Estimates, from a fitted model

ML-estimated bulk modulus [GPa]
Na4 Nb2 O11 Si2 is 79
Cd2MgH6 is 33.3
Co1 La2 Ni1 S3 Te2 is 62
Br6 Pd1 Tl2 is 18.5
Co3Ir0.04C0.96 is 241
P1 Se4 Sm1 is 35.0
HgAs2 is 34.8
Co1 Tl2 is 58